Surrogate-model predictions

monoclinic zirconium(IV) oxide (P2₁/c, No. 14), sulfur at the oxygen position neighboring carbon at the zirconium position (S_O–C_Zr) by surrogate HSE06 hybrid DFT → E_bind (isolated defects minus complex) for C_Zr⁻⁴ + S_O⁰ → (C_Zr–S_O)⁻⁴ 1.89 eV
hexagonal boron nitride, fluorine in an interstitial position neighboring oxygen at the nitrogen position (Fᵢ–O_N) by surrogate HSE06 hybrid DFT → E_bind (isolated defects minus complex) for EF at the VBM -0.03 eV
elemental silicon (Si), carbon in an interstitial position neighboring silver on a lattice site (Cᵢ–Ag_Si) by estimated HSE06 hybrid DFT → E_bind (isolated defects minus complex) for Ag_Si⁰ + Cᵢ⁰ → (Ag_Si–Cᵢ)⁰ 1.44 eV
magnesium monoxide (MgO), zirconium at the magnesium position neighboring gallium at the magnesium position (Zr_Mg–Ga_Mg) by ML-predicted HSE06 hybrid DFT → E_bind (isolated defects minus complex) for EF at the CBM 0.58 eV
zinc monoselenide (ZnSe), silicon at the selenium position neighboring magnesium at the zinc position (Si_Se–Mg_Zn) by estimated HSE06 hybrid DFT → E_bind (isolated defects minus complex) for Mg_Zn⁰ + Si_Se⁻¹ → (Mg_Zn–Si_Se)⁻¹ 0.14 eV
4H-carborundum, zirconium at the silicon position neighboring sulfur at the carbon position (Zr_Si–S_C) by surrogate HSE06 hybrid DFT → E_bind (isolated defects minus complex) for EF at the CBM 1.14 eV
zinc monoxide (ZnO), nitrogen at the oxygen position neighboring beryllium at the zinc position (N_O–Be_Zn) by ML-estimated HSE06 hybrid DFT → E_bind (isolated defects minus complex) for Be_Zn⁰ + N_O⁻¹ → (Be_Zn–N_O)⁻¹ -0.04 eV
monoclinic ordered Hf₀.₅Zr₀.₅O₂ (Pc, No. 7), titanium at the zirconium position neighboring indium at the zirconium position (Ti_Zr–In_Zr), ordered alloy structure by surrogate HSE06 hybrid DFT → E_bind (isolated defects minus complex) for In_Zr⁻¹ + Ti_Zr⁻¹ → (In_Zr–Ti_Zr)⁻² -0.09 eV
monoclinic hafnium(IV) oxide (P2₁/c, No. 14), tin at the hafnium position neighboring carbon at the hafnium position (Sn_Hf–C_Hf) by ML-estimated HSE06 hybrid DFT → E_bind (isolated defects minus complex) for C_Hf⁺² + Sn_Hf⁰ → (C_Hf–Sn_Hf)⁺² 0.5 eV
cubic red copper oxide (Cu₂O) (Pn-3m, No. 224), nickel in an interstitial position neighboring silicon at the copper position (Niᵢ–Si_Cu) by ML-predicted HSE06 hybrid DFT → E_bind (isolated defects minus complex) for Si_Cu⁰ + Niᵢ⁰ → (Si_Cu–Niᵢ)⁰ 0.59 eV
c-diindium trioxide, tungsten at the indium position neighboring silver at the indium position (W_In–Ag_In) by estimated HSE06 hybrid DFT → E_bind (isolated defects minus complex) for Fermi level at the host's own trapped hole's level 0.03 eV
beta-gallium sesquioxide (C2/m, No. 12), hydrogen in an interstitial position neighboring chromium in an interstitial position (Hᵢ–Crᵢ) by surrogate HSE06 hybrid DFT → E_bind (isolated defects minus complex) for Crᵢ⁺¹ + Hᵢ⁺¹ → (Crᵢ–Hᵢ)⁺² -0.23 eV
gallium mononitride (GaN), nitrogen self-interstitial neighboring copper at the gallium position (Nᵢ–Cu_Ga) by ML-HSE06 hybrid DFT → E_bind (isolated defects minus complex) for neutral pair from neutral constituents 3.19 eV
hexagonal La2O3 (P-3m1), C on O's site next to Cl on O's site by estimated HSE06 hybrid DFT → E_bind (isolated defects minus complex) for C_O⁺² + Cl_O⁺¹ → (C_O–Cl_O)⁺³ 0.24 eV
θ-Al2O3 (C2/m), Fe on Al's site next to P on Al's site by ML-HSE06 hybrid DFT → E_bind (isolated defects minus complex) for Fe_Al⁰ + P_Al⁺² → (Fe_Al–P_Al)⁺² 0.05 eV
gallium monoarsenide (GaAs), fluorine in an interstitial position neighboring beryllium at the gallium position (Fᵢ–Be_Ga) by ML-HSE06 hybrid DFT → E_bind (isolated defects minus complex) for neutral pair from neutral constituents 1.03 eV